Estimates for ideal, clean interfaces

formula  functional  remark  ideal work of separation (W_sep) [J/m²]
WC(10-10)/LaOCl(001) interface  estimated r2SCAN+rVV10  this method failed a lab check: work of separation  0.28
Os(10-10)/Ti5Al2C3(0001) interface  estimated r2SCAN+rVV10  -  5.74
Mo2C(101)/BaS3(100) interface  estimated r2SCAN+rVV10  this method failed a lab check: work of separation  2.49
Pm-3m AuZn(100) on Aem2 Bi2TeO5(100)  estimated r2SCAN+rVV10  this method failed a lab check: work of separation  0.8
Cu2GeTe3(121)/monoclinic MoO2(100) interface  estimated r2SCAN+rVV10  -  0.97
Cmcm TiSi2(021) on I4/mmm MoSi2(001)  estimated r2SCAN+rVV10  -  2.51
ZrTe(10-10)/Y3TaO7(010) interface  estimated r2SCAN+rVV10  this method failed a lab check: work of separation  0.91
FeNi3(110)/Na(110) interface  estimated r2SCAN+rVV10  -  1.61
LaYO3(100)/Pr2O2S(0001) interface  estimated r2SCAN+rVV10  -  1.38
SrY2O4(100)/ScAl3C3(0001) interface  estimated r2SCAN+rVV10  -  2.33
Pbcn Mo2C(111) on I4/mmm VNi3(001)  estimated r2SCAN+rVV10  -  4.85
Nb(111)/SnO2(100) interface  estimated r2SCAN+rVV10  this method failed a lab check: work of separation  4.23
rhombohedral InSe(0001)/RbAu(110) interface  estimated r2SCAN+rVV10  -  0.3
Bi2Ru2O7(111)/Cd2GeAs4(100) interface  estimated r2SCAN+rVV10  this method failed a lab check: work of separation  1.21
TiGe2(010)/AlSb(111)B interface  estimated r2SCAN+rVV10  this method failed a lab check: work of separation  1.31
Pnma ZrGe(110) on R-3m RbNdS2(10-11)  estimated r2SCAN+rVV10  this method failed a lab check: work of separation  0.74